Estimates from a network trained on simulations for real and hypothetical materials (not simulated directly):

Within ML-r²SCAN, Sr₃FeVTcO₉ [P-3m1, no. 164] is found to have a largest atom-resolved magnetic moment of 3.8 μB.